Learned estimates of DFT results for real and hypothetical materials (not simulated directly):

We ran ML-r2SCAN on 55WO₃–45SiO₂ glass (mol%) (remark: a learned potential made the glass) and found that its static relative permittivity is 6.87.
When La₃₆Se₂₁Te₂₈S₁₅ glass is calculated with ML-r2SCAN (remark: a learned potential made the glass), the static relative permittivity is 24.1.
We ran ML-r2SCAN on 65.8PbO–28.9Ta₂O₅–5.4Nb₂O₅ glass (mol%) (remark: a learned potential made the glass) and found that its static relative permittivity is 21.7.
We ran ML-r2SCAN on 45.2HfO₂–41.8SnO₂–13Ga₂O₃ glass (mol%) (remark: a learned potential made the glass) and found that its static relative permittivity is 15.5.